Surrogate-model predictions (not calculations):

Calculations on B interstitial migration in YB (Pnma) (path: the easiest) with ML-r2SCAN on a learned potential's paths yield a diffusion energy barrier of 0.88 eV.

Calculations on K interstitial migration in K₂HgGeS₄ (P1̄) (ion charge: 1, path: the easiest) with ML-r2SCAN on a learned potential's paths yield a diffusion energy barrier of 0.23 eV.

Calculations on Va_{Te} migration in BHf₂Te₄ (P2/m) (path: the easiest) with ML-r2SCAN+rVV10 on a learned potential's paths yield a diffusion energy barrier of 1.61 eV.

With ML-HSE06 on a learned potential's paths, we obtain for Va_{Cd} migration in Cu₂CdO₃ (Pmmn) (ion charge: 2, path: the easiest) a diffusion energy barrier of 1.08 eV.

With ML-r2SCAN+rVV10 on a learned potential's paths, we obtain for Mn interstitial migration in KMnS₂ (P1̄) (ion charge: 2, path: the easiest) a diffusion energy barrier of 0.84 eV.

Calculations on O interstitial migration in C₇H₅LaO₇S (P1̄) (ion charge: -2, path: the easiest) with ML-HSE06 on a learned potential's paths yield a diffusion energy barrier of 0.76 eV.

With ML-HSE06 on a learned potential's paths, we obtain for Va_{Ca} migration in CaTaO₄ (P1̄) (ion charge: 2, path: the easiest) a diffusion energy barrier of 1.55 eV.

Calculations on Va_{S} migration in KLiSO₄ (P31c) (ion charge: 2, path: the easiest) with ML-r2SCAN on a learned potential's paths yield a diffusion energy barrier of 1.55 eV.

Calculations on La migration by the interstitial mechanism in LaSb3Te6 (R-3m) (charge: 3, path: the easiest) with ML-r2SCAN+rVV10 on a learned potential's paths yield a diffusion energy barrier of 1.00 eV.

Calculations on Va_{Se} migration in Mo₃Se₄ (R3̄) (path: the easiest) with ML-r2SCAN on a learned potential's paths yield a diffusion energy barrier of 1.38 eV.

With ML-HSE06 on a learned potential's paths, we obtain for Va_{Mg} migration in MgP₂ (P4₃2₁2) (ion charge: 2, path: the easiest) a diffusion energy barrier of 0.74 eV.

With ML-r2SCAN on a learned potential's paths, we obtain for Va_{Os} migration in ScHf₇Os₈ (P4/mmm) (path: the easiest) a diffusion energy barrier of 3.87 eV.